Surrogate-model predictions

Cmcm ZrSi2(021) on P6/mmm LaCu2(0001) by ML-estimated r2SCAN+rVV10 => ideal work of separation 2.91 J/m2
Cu3Au-type VIr3 (111)/orthorhombic ScGe2 (010) by ML-estimated r2SCAN+rVV10 => ideal work of separation 3.85 J/m2